Learned estimates of DFT results for known or invented materials

compound	symmetry	case	theory	remark	result
amorphous Cu35Fe48B9W8	-	-	ML-r2SCAN	a learned potential made the glass; the modulus is about 15% above a fully relaxed glass's	E 132 GPa
Ag2TeO2	P2_1	-	ML-r²SCAN+rVV10	-	estimated E_gap 0.14 eV
BiOSe	I4/mmm	paired O-on-Se and Se-on-O antisites, charge: 0	ML-r2SCAN	-	defect formation energy E_form of a closely spaced antisite pair 2.44 eV
WSi2(001) [I4/mmm] on top of KPrO2(10-14) [R-3m]	-	-	ML-r²SCAN+rVV10 with HSE06 band edges	this method failed a lab check; 4f levels left out	ΦBn 1.78 eV
TlB3O5	C2/c	N on O's site	an ML model of the study of a defect (r²SCAN, against HSE06's band edges)	further charges may be stable	ΔHf of the defect at EF = E_VBM + Eg/2 in its most favorable growth limit 1.79 eV
W2Nd3N6	R-3m	-	ML-r²SCAN, quasi-harmonic to first order	-	αV/3 at room temperature (r2SCAN) 7.2 10⁻⁶/K
CaCo2AlSi2	Cmmm	-	ML-r2SCAN	-	heat of formation -0.47 eV per atom
Tl in Al at 650 K	-	-	ML-r2SCAN	-	grain boundary segregation free energy -0.75 eV
Tl(0001) coating on rutile-structured ZnF2(110)	-	-	ML-r²SCAN+rVV10	this method failed a lab check	ideal work of separation (W_sep) 0.50 J m-2
MgSrAg2Se4	P1	-	ML-r²SCAN+rVV10	-	modulus of rigidity 17.0 GPa
Ge/InxAl1−xAs (x = 0.5) interface on InP(001)	-	-	ML-HSE06 + spin-orbit coupling	this method failed a lab check	valence band step from In0.5Al0.5As to Ge 0.94 eV
LuAu3O6	P-3m1	-	ML-HSE06, on the structure from r²SCAN	-	electronic contribution to the relative permittivity at the HSE06 level 5.13